Estimates for ideal, clean interfaces

trigonal Ge₂As₂Te₅(0001) grown on SiO₂(001) (P4₁2₁2) / ML-r2SCAN+rVV10 / work of separation 0.67 J/m²
F-43m SiC(100) on P-3m1 CaMg2N2(0001) / ML-r2SCAN+rVV10 / work of separation 3.25 J/m²
Fd-3m C(110) on Fm-3m MnS(100) / ML-r2SCAN+rVV10 / work of separation 1.54 J/m²
film of La(111) on Ti-ended tetragonal perovskite-structured PbTiO₃(100) / ML-r2SCAN+rVV10 (remark: this method failed a lab check: a work of adhesion's change between two substrates) / work of separation 2.4 J/m²